Surrogate-model predictions

The Cl-N pair (ClC–NC) in 4H-silicon carbide (P6<sub>3</sub>mc) was studied in ML-estimated hybrid DFT (HSE06) (remark: shallow levels aren't counted), where its (2+/1+) CTL above the VBM equals 2.17 eV.
Au on Si's site next to interstitial Fe in zinc-blende SiGe (F-43m) (an ordered alloy) was studied in estimated hybrid DFT (HSE06) (remark: shallow levels aren't counted), where its (0/1-) CTL above the VBM equals 0.54 eV.
The C-C pair (C<sub>O</sub>–C<sub>i</sub>) in ZnO (zinc(II) oxide) was studied in ML-estimated hybrid DFT (HSE06) (remark: shallow levels aren't counted), where its (3+/2+) CTL above the VBM equals 0.1 eV.
The Ni-S pair (NiSc–SO) in C-type scandia was studied in ML-predicted hybrid DFT (HSE06) (remark: shallow levels aren't counted), where its (3+/1+) CTL above the VBM equals 1.76 eV.
Within ML-hybrid DFT (HSE06), the W-Be pair (W<sub>Hf</sub>–Be<sub>i</sub>) in ferroelectric orthorhombic hafnia (remark: shallow levels aren't counted) is found to have a (0/1-) CTL above the VBM of 4.59 eV.
The Na-Ni pair (Na<sub>i</sub>–Ni<sub>i</sub>) in sapphire (aluminum oxide) was studied in estimated hybrid DFT (HSE06) (remark: shallow levels aren't counted), where its (0/1-) CTL above the VBM equals 7.48 eV.
The N-Cu pair (N<sub>O</sub>–Cu<sub>i</sub>) in anatase titania (I4<sub>1</sub>/amd) was studied in surrogate hybrid DFT (HSE06) (remark: shallow levels aren't counted), where its (6+/1+) CTL above the VBM equals 2 eV.
Within estimated hybrid DFT (HSE06), the Cl-O pair (Cl<sub>Si</sub>–O<sub>i</sub>) in Si (silicon) (remark: shallow levels aren't counted) is found to have a (1+/0) CTL above the VBM of 0.94 eV.
The K-Y pair (KAl–YLa) in rhombohedral LAO was studied in ML-estimated hybrid DFT (HSE06) (remark: shallow levels aren't counted), where its (1-/2-) CTL above the VBM equals 1.49 eV.
The K-vacancy pair (KIn–VIn) in InP (indium(III) phosphide) was studied in estimated hybrid DFT (HSE06) (remark: shallow levels aren't counted), where its (0/1-) CTL above the VBM equals 0.65 eV.
The Se-Zr pair (SeO–ZrSi) in α-quartz silicon dioxide was studied in ML-estimated hybrid DFT (HSE06) (remark: shallow levels aren't counted), where its (0/1-) CTL above the VBM equals 7 eV.
The Cu-Co pair (Cu<sub>Ga</sub>–Co<sub>i</sub>) in β-gallium(III) oxide was studied in ML-estimated hybrid DFT (HSE06) (remark: shallow levels aren't counted), where its (0/1-) CTL above the VBM equals 3.38 eV.
The Al-Li pair (AlGa–LiGa) in CuAu-I ordered In<sub>0.5</sub>Ga<sub>0.5</sub>As (P-4m2) (an ordered alloy) was studied in ML-hybrid DFT (HSE06) (remark: shallow levels aren't counted), where its (0/1-) CTL above the VBM equals 0.05 eV.
The Cu-P pair (CuGa–PGa) in GaN (gallium(III) nitride) was studied in ML-predicted hybrid DFT (HSE06) (remark: shallow levels aren't counted), where its (1+/0) CTL above the VBM equals 0.99 eV.
Within surrogate hybrid DFT (HSE06), the I-vacancy pair (IS–VS) in 2H-molybdenum disulphide (remark: shallow levels aren't counted) is found to have a (0/1-) CTL above the VBM of 0.99 eV.
Within ML-hybrid DFT (HSE06), the Fe-Si pair (FeZr–SiO) in baddeleyite (zirconium dioxide) (remark: shallow levels aren't counted) is found to have a (6+/5+) CTL above the VBM of 0.33 eV.